Approximate values from a learned model (not simulated directly):

| compound | symmetry | method | optical index n |
|---|---|---|---|
| tetragonal RbZnI3 | I41/amd | ML-r²SCAN and r²SCAN+rVV10 | 1.87 |
| monoclinic Na2CeAg2S4 | C2/m | ML-HSE06 | 2.40 |
| monoclinic Pd(TeO4)2 | C2/m | ML-r²SCAN and r²SCAN+rVV10 | 2.24 |
| monoclinic LiVF6 | C2/m | ML-HSE06 | 1.539 |
| orthorhombic Mg16Si7GeO32 | Pccn | ML-r²SCAN, of the electrons alone, at long wavelengths | 1.67 |
| monoclinic CsGaHAs3O10 | C2 | ML-HSE06 | 1.641 |
| hexagonal CaGeSeO6 | P-6c2 | ML-r2SCAN | 1.84 |
| rhombohedral Na8PtO6 | R-3 | ML-r2SCAN | 1.84 |
| cubic CsFe(CN)3 | Fm-3m | ML-r²SCAN+U and HSE06 | 1.84 |
| trigonal Ni10(PO4)6Se | P-3 | ML-HSE06 | 1.85 |
| cubic rubidium hexafluoroantimonate | Ia-3 | ML-HSE06 | 1.371 |
| triclinic Ba3Sc2N4 | P-1 | ML-HSE06 | 2.45 |